# Learned estimates of DFT results for materials that may not exist

* Cd8NiSi6O21 (R-3c): ML-r2SCAN meta-GGA G 50 GPa
* Rb6Ag5Au3Br12F8 (P2_1/c): ML-r2SCAN meta-GGA G 6.9 GPa
* Ti2VZn intermetallic (P4_2/mmc): ML-r2SCAN meta-GGA G 57 GPa
* yttrium tantalum silicide (Y2Ta3Si4) (P2_1/c): ML-r2SCAN meta-GGA G 108 GPa